According to ML-r²SCAN+rVV10, a (0 0 1)-oriented CuZn2GaTe4 surface (space group I-42m) has an ionization potential of 4.9 eV.